Within ML-r²SCAN+rVV10 with HSE06 band edges, a hexagonal Zr(0001)/tetragonal BaSrTi$_{2}$O$_{6}$(100) [perovskite (110)] stack (remark: this method failed a lab check) is found to have a Φ$_{Bn}$ of 0.01 eV.
Within ML-r²SCANh, MnCe₂Se₄ (Pc, no. 7) is found to have an estimated electronic band gap of 1.69 eV.
Within ML-r²SCAN+U+rVV10, MnFeCl4 (R-3m) is found to have a formation energy from the elements of -1.38 eV per atom.
Al$_{4}$Fe$_{3}$Mo$_{2}$ (Immm) was studied in ML-r²SCAN, from the Fermi surface, where its direction-averaged plasma frequency equals 2.42 eV.
AsSbTe glass (atomic ratio As:Sb:Te = 11:40:49) was studied in an ML model of a learned potential, where its volumetric mass density equals 5.97 g/cm³.
O$_{\mathrm{Sb}}$ in cubic K$_{2}$CsSb was studied in ML-HSE06 hybrid DFT (remark: further charges may be stable), where its E(0/+1) - E$_{VBM}$ equals 0.99 eV.
Within ML-DD-RSH-CAM with spin-orbit coupling, AlGa$_{7}$P$_{8}$ (F$\bar{4}$3m) is found to have an estimated electronic band gap of 2.29 eV.
Within ML-r2SCAN meta-GGA, the dilute limit of Sr doping in Cr (Im$\bar{3}$m) is found to have a heat of solution ΔH$_{sol}$ from the pure element of 5.48 eV.
Rh$_{2}$Ru$_{4}$Ga$_{6}$Ca$_{9}$ (C2/m) was studied in ML-r2SCAN meta-GGA, where its G equals 26.4 GPa.
H$_{\mathrm{i}}$ in TiBaO$_{3}$ (P6$_{3}$/mmc) was studied in an ML model of the study of a defect (r²SCAN, against HSE06's band edges, with one trapped carrier's self-interaction removed) (remark: further charges may be stable), where its mid-gap defect formation energy in the most favourable chemical-potential limit equals 0.20 eV.
Co$_{\mathrm{Zn}}$ in In$_{2}$ZnSSe$_{3}$ (P1) (defect formation energy minimized over growth conditions) was studied in ML-r²SCAN+rVV10 with HSE06 band edges (remark: further charges may be stable), where its defect formation energy E^f for a mid-gap Fermi level equals 0.19 eV.
1L-PbI$_{2}$ on a Mo(111) electrode was studied in ML-r²SCAN+rVV10 with HSE06 band edges (remark: this method failed a lab check), where its Φ$_{Bn}$ equals -0.32 eV.
Within ML-HSE06 hybrid DFT, Mg$_{\mathrm{O}}$ in PbCs$_{4}$O$_{4}$ (P2$_{1}$/c) (remark: further charges may be stable) is found to have an E(-1/0) - E$_{VBM}$ of 2.90 eV.
Within ML-r²SCAN+rVV10 with HSE06 band edges, H$_{\mathrm{i}}$ in Cu$_{3}$TlSe$_{2}$ (C2/m) (defect formation energy minimized over growth conditions) (remark: further charges may be stable) is found to have a defect formation energy E^f for a mid-gap Fermi level of 1.54 eV.
Ru$_{6}$V$_{4}$Al$_{2}$MnTi$_{3}$ (R3) was studied in ML-r2SCAN meta-GGA, where its G equals 115 GPa.
a cubic LaMg(110)/cubic SiGe(110) stack was studied in ML-r²SCAN+rVV10 with HSE06 band edges (remark: this method failed a lab check), where its Φ$_{Bn}$ equals 0.65 eV.
The (010) face of NpCaO$_{4}$ (C2/m) (from the bulk band edges) was studied in ML-HSE06 hybrid DFT, where its IP equals 6.26 eV.
Within an ML model of a dielectric-dependent hybrid+SOC, the KTaO$_{3}$–CaZrO$_{3}$ heterointerface (substrate: NdGaO$_{3}$(001)) (remark: this method failed a lab check) is found to have a band offset VBM(KTaO$_{3}$) − VBM(CaZrO$_{3}$) of 0.06 eV.
Th$_{2}$CoO$_{4}$H$_{2}$ (R3) was studied in ML-r²SCAN+rVV10, where its effective mass of electrons equals 7.2 m₀.
Within ML-r²SCAN and r²SCAN+rVV10, Au$_{2}$BaGeS$_{4}$ (I222) is found to have an electronic part of the relative permittivity (ε$_{el}$) of 6.26.
In$_{9}$Pt$_{2}$CoSc$_{3}$ (P4/mmm) was studied in ML-r2SCAN meta-GGA, where its estimated electronic band gap equals 0.00 eV.
Within ML-r²SCAN+rVV10, WAg$_{2}$Se$_{4}$ (2L) (remark: this method failed a lab check) is found to have a work of adhesion (W$_{ad}$) of 0.280 J m-2.
Within ML-HSE06 hybrid DFT, the (001) face of Cd$_{2}$Ge$_{2}$AsP$_{3}$ (C2) (from the bulk band edges) is found to have an IP of 4.86 eV.
VGaCoIr (Pmmm) was studied in ML-r2SCAN meta-GGA, where its plasma energy equals 3.68 eV.